Properties predicted by machine learning for possibly hypothetical materials (not first-principles results)

compound & space group & method & product of bulk resistivity and mean free path (ρ0λ) along the optimal axis [×10⁻¹⁶ Ω m²] \\
\hline
Rh2SiSn & P21/m & ML-r²SCAN & 10.3 \\
Sr2PdAu4Ga3 & P-4m2 & ML-r²SCAN & 11.8 \\
Ni2Mg & C2 & ML-r²SCAN & 10.7 \\
La2IrC6 & C2/m & ML-r²SCAN & 17.2 \\